At the ML-r2SCAN level, Hf3Si2 on AlGaN2(000-1) shows an interface energy of 0.1 J/m².
According to ML-r2SCAN, NbCrN on O-terminated diamond(001) has an interface energy of -5.0 J/m².
According to ML-r2SCAN, RhSi on CdS(0001) has an interface energy of 1.4 J/m².
According to ML-r2SCAN, NiSi on InP(110) has an interface energy of 1.2 J/m².